Estimated by a model fitted to DFT

Q: What does ML-r2SCAN+rVV10 give for hexagonal AlN (10$\bar{1}$0) on top of rhombohedral BiAlO$_{3}$ (11$\bar{2}$0)?
A: The work of separation per unit area is 2.27 J m-2.

Q: What does ML-r2SCAN+rVV10 give for Fm-3m Pb(100) on P4/nmm CaHCl(001) (remark: this method failed a lab check: work of separation)?
A: The work of separation per unit area is 0.22 J m-2.

Task: estimate the ML-r2SCAN+rVV10 result for trigonal Ni$_{2}$In$_{3}$ (01$\bar{1}$1) on top of rhombohedral CuGaO$_{2}$ (01$\bar{1}$2) (remark: this method failed a lab check: work of separation).
Answer: work of separation per unit area 0.9 J m-2

Task: estimate the ML-r2SCAN+rVV10 result for cubic CoSi (100) on top of α-W (110).
Answer: work of separation per unit area 4.63 J m-2